Machine-learning estimates, not calculations

Calculations on Au(001) on top of Y-ended aluminium diboride-structured YB2(11−21) with ML-predicted r2SCAN+rVV10 (remark: this method has passed no lab check, and failed one on pairs that react) yield a reversible work per unit area to separate the interface into two free surfaces of 2.97 J/m^2. With ML-predicted r2SCAN+rVV10, we obtain for BeO2H2(001) on a rhombohedral GeTe(11-20) substrate a work per unit area to separate the interface into two free surfaces of 0.34 J/m^2. Calculations on Pt(110) on an Y2C(0001) substrate with ML-predicted r2SCAN+rVV10 yield a work per unit area to separate the interface into two free surfaces of 4.63 J/m^2. With ML-predicted r2SCAN+rVV10, we obtain for Os(0001) on an InSb(100) substrate (remark: this method failed a lab check: work of separation) a work per unit area to separate the interface into two free surfaces of 2.35 J/m^2. With ML-predicted r2SCAN+rVV10, we obtain for YSb(100) on a BaGeF6(11-20) substrate (remark: this method failed a lab check: work of separation) a work per unit area to separate the interface into two free surfaces of 0.41 J/m^2. Calculations on Cr3C(010) on a HoHg(111) substrate with ML-predicted r2SCAN+rVV10 yield a work per unit area to separate the interface into two free surfaces of 3.68 J/m^2. Calculations on Nb4AlC3(0001) on a RuGa2(010) substrate with ML-predicted r2SCAN+rVV10 (remark: this method failed a lab check: work of separation) yield a work per unit area to separate the interface into two free surfaces of 3.95 J/m^2. Calculations on Pbam Ti9Se2(100) on Pm-3m YZn(110) with ML-predicted r2SCAN+rVV10 yield a work per unit area to separate the interface into two free surfaces of 2.76 J/m^2. With ML-predicted r2SCAN+rVV10, we obtain for Fm-3m MgSe(100) on P4/nmm ThOTe(001) a work per unit area to separate the interface into two free surfaces of 0.25 J/m^2. With ML-predicted r2SCAN+rVV10, we obtain for Pm-3m ScPd3(100) on I4/mcm KN3(112) (remark: this method failed a lab check: work of separation) a work per unit area to separate the interface into two free surfaces of 0.77 J/m^2. Calculations on Pd(111) on top of TaN(11−20) (ε-TaN type) with ML-predicted r2SCAN+rVV10 (remark: this method has passed no lab check, and failed one on pairs that react) yield a reversible work per unit area to separate the interface into two free surfaces of 2.35 J/m^2. Calculations on LaZn(110) on a MnIr(101) substrate with ML-predicted r2SCAN+rVV10 yield a work per unit area to separate the interface into two free surfaces of 3.01 J/m^2.